| Crystal | Symmetry | System | Method | Remark | Result |
|---|---|---|---|---|---|
| monoclinic KBaLaAs₂ | C2/m, #12 | - | ML-r2SCAN+rVV10 | - | estimated band gap 0.91 eV |
| tetragonal Sr₄NiSn₂Bi₂Se₁₂(1 0 0) surface | I4̄m2, #119 | - | ML-r2SCAN+rVV10 | - | ionization potential (IP) 5.29 eV |
| monoclinic ZrSeS₂ | P2₁/m, #11 | - | ML-r2SCAN+rVV10 | - | lattice contribution to the thermal conductivity at 300 K (directional average, single isotope per element, r2SCAN + BTE) 11.5 W/mK |
| trigonal Ru₃SBr₇ | P3m1, #156 | - | ML-r2SCAN+rVV10 | without LO-TO splitting | top zone-centre optical mode 382 cm-1 |
| Be4Te3S | P63mc | - | ML-DFT-HSE06 | - | estimated band gap 2.81 eV |
| tetragonal Li₂AgAsSe₄ | I4̄, #82 | - | ML-r2SCAN+rVV10 | - | hole effective mass m_p* 1.06 m0 |
| tetragonal Sc₃MnOs₄(1 0 0) surface | I4/mmm, #139 | - | an ML model of the study of adsorption in HSE06+D4 (starting from r2SCAN's structures) | - | energy change on sulfur adsorption using the HSE06 hybrid functional with Grimme's D4 dispersion -3.61 eV |
| cubic ZnBe₃Te₄ | P4̄3m, #215 | Pd_Zn | ML-r2SCAN with HSE06 band edges | further charges may be stable | acceptor level (0/−) above E_v 1.11 eV |